Compound, Functional, Remark, Mass density (ρ) [g/cc]
Hf₀.₇₄In₀.₁₅Nb₀.₁₁O₁.₉₈ glass, ML-r2SCAN+rVV10, a learned potential made the glass, 8.58
La₀.₅Ti₀.₂Zr₀.₁₇Sc₀.₁₃O₁.₆₈₅ glass, ML-r2SCAN+rVV10, a learned potential made the glass, 5.51
Hf₀.₆₈Si₀.₃₂O₂ glass, ML-r2SCAN+rVV10, a learned potential made the glass, 7.05
amorphous Zr62Ti38 oxide, ML-r2SCAN+rVV10, a learned potential made the glass, 4.96
Zr₀.₆₈Ti₀.₁₉Al₀.₁₃O₁.₉₃₅ glass, ML-r2SCAN+rVV10, a learned potential made the glass, 5.00
Zr₀.₅₆Ca₀.₄₁Mg₀.₀₃O₁.₅₆ glass, ML-r2SCAN+rVV10, a learned potential made the glass, 4.41
Ge₂₉La₂₆Se₄₅ glass, ML-r2SCAN+rVV10, a learned potential made the glass, 5.51
"ZrTeOxNy glass (Zr:Te = 85:15, O:N = 73:27)", ML-r2SCAN+rVV10, a learned potential made the glass, 5.58